Surrogate-model predictions

Crystal; Method; Remark; Work of separation [J m⁻²]
FePt(001)/NbRu(111) stack; estimated r2SCAN+rVV10; -; 4.8
Cmcm SrSn(010) on I-42d CuPN2(100); estimated r2SCAN+rVV10; this method failed a lab check: work of separation; 2.43
PtSb(10-10)/LaLuO3(100) stack; estimated r2SCAN+rVV10; this method failed a lab check: work of separation; 0.75
In(101)/C(001) (diamond type); estimated r2SCAN+rVV10; this method failed its lab check; 1.62
Ti2GaN(10-11)/Ir(111) stack; estimated r2SCAN+rVV10; -; 4.35
CaTe(100)/RbCaF3(100) stack; estimated r2SCAN+rVV10; -; 0.76
CaCd2P2(0001)/rhombohedral Ga2O3(0001) stack; estimated r2SCAN+rVV10; -; 1.14
PbI2(0001)/Te2O5(001) stack; estimated r2SCAN+rVV10; -; 0.17
Ti2AlN(0001)/Pt3Ge(101) stack; estimated r2SCAN+rVV10; -; 5.14
Ca(001)/C40-structured TaSi2(0001); estimated r2SCAN+rVV10; this method has passed no lab check, and failed one on pairs that react; 1.99
Ni3P(110)/CoSi2(110) stack; estimated r2SCAN+rVV10; -; 3.12
Bi(0001)/CuAl2-structured Ni2B(112); estimated r2SCAN+rVV10; this method has passed no lab check, and failed one on pairs that react; 1.86
Ir(111) on TaC(110) (rock salt structure); estimated r2SCAN+rVV10; this method has passed no lab check, and failed one on pairs that react; 5.15
Hf(0001)/SiO2(100) (P41212) stack; estimated r2SCAN+rVV10; this method failed a lab check: work of separation; 3.18
Pm-3n Nb3Au(110) on Pm-3m ErMg(100); estimated r2SCAN+rVV10; -; 3.32
LuMg(100)/PtAs2(100) stack; estimated r2SCAN+rVV10; this method failed a lab check: work of separation; 3.11
Cmcm VB(010) on Fm-3m YPo(100); estimated r2SCAN+rVV10; -; 1.97
Ti3AlC2(0001)/As2Te3(100) stack; estimated r2SCAN+rVV10; this method failed a lab check: work of separation; 3.16
P-3m1 SrMg2As2(0001) on P63/mmc Li3As(0001); estimated r2SCAN+rVV10; -; 1.39
P-3m1 Ta2C(10-10) on Pnma SrCaSi(101); estimated r2SCAN+rVV10; this method failed a lab check: work of separation; 2.55
Fm-3m Rh(100) on P63/mcm Hf5Al3N(10-10); estimated r2SCAN+rVV10; -; 5.82
Ge(111)/BaAgP(0001) stack; estimated r2SCAN+rVV10; -; 0.9
Pnma IrGe(011) on I41/a BaMoO4(101); estimated r2SCAN+rVV10; this method failed a lab check: work of separation; 0.64
Ir3Ge7(100)/TiC(100) stack; estimated r2SCAN+rVV10; -; 2.01